At the ML-r2SCAN+U level, KMg2VF8 in Cmmm shows a hole density of states mass of 24.7 m_e.
At the ML-r2SCAN+U level, Pb2HfO4 in P1 shows a hole density of states mass of 2.57 m_e.